Estimated by a model fitted to DFT

Q: What does ML-predicted r2SCAN+rVV10 give for Cmcm ScGe2(021) with a Fm-3m ScSe(100) overlayer?
A: The interface separation energy is 1.34 J/m2.

Q: What does ML-predicted r2SCAN+rVV10 give for Pna21 CdP2(010) with a Pm-3m MgAu(100) overlayer (remark: this method failed a lab check: work of separation)?
A: The interface separation energy is 1.23 J/m2.

Task: estimate the ML-predicted r2SCAN+rVV10 result for Pbcm TlF(100) with a Fd-3m Si(110) overlayer.
Answer: interface separation energy 0.37 J/m2

Q: What does ML-predicted r2SCAN+rVV10 give for Fm-3m TaC(100) on C2/m Ni3Sn4(20-1)?
A: The interface separation energy is 1.72 J/m2.